Task: estimate the ML-r2SCAN+U+rVV10 result for the (001) surface of Rb2Ni5Al2V2O14 [P-1].
Answer: ionization potential 3.3 eV

Task: estimate the ML-r2SCAN result for the (0001) surface of CsScSe2 [P63/mmc].
Answer: ionization potential 1.5 eV

Task: estimate the ML-r2SCAN result for the (120) surface of RbLiO [Cmce].
Answer: ionization potential 2.1 eV

Q: What does ML-r2SCAN give for the SmMoO3N (001) surface [P-1] (remark: 4f levels left out)?
A: The ionization potential is 6.9 eV.

Q: What does ML-r2SCAN give for the SrMo4Re2Se8 (1-10) surface [P-1]?
A: The ionization potential is 4.7 eV.

Task: estimate the ML-r2SCAN result for the AgScSi2O6 (110) surface [C2/c].
Answer: ionization potential 6.6 eV

Q: What does ML-r2SCAN+rVV10 give for the MgBe4TeSe4 (100) surface [I-4]?
A: The ionization potential is 6.1 eV.

Task: estimate the ML-r2SCAN result for a (110)-oriented surface of cyclododecasulfur (S).
Answer: ionization potential 6.0 eV

Q: What does ML-r2SCAN give for a (100)-oriented surface of SbO(VO4) [P212121]?
A: The ionization potential is 8.6 eV.

Q: What does ML-r2SCAN give for the Ge3SiO8 (201) surface [Cmmm]?
A: The ionization potential is 8.0 eV.

Task: estimate the ML-r2SCAN+rVV10 result for the (001) surface of Tl5SrTiVSe8 [P21212].
Answer: ionization potential 5.6 eV

Q: What does ML-r2SCAN give for the Ge3Cl7 (100) surface [P21/c]?
A: The ionization potential is 7.5 eV.

Q: What does ML-r2SCAN give for the Cu2SiTe3 (010) surface [Pnnm]?
A: The ionization potential is 4.7 eV.

Q: What does ML-r2SCAN give for the (10-11) surface of Pb4Bi2Se7 [R-3m]?
A: The ionization potential is 5.1 eV.

Task: estimate the ML-r2SCAN result for the (100) surface of Ni2BiSbO6 [Pnn2].
Answer: ionization potential 5.5 eV

Task: estimate the ML-r2SCAN+rVV10 result for the (113) surface of SrSnBi3BS9 [P-42m].
Answer: ionization potential 5.6 eV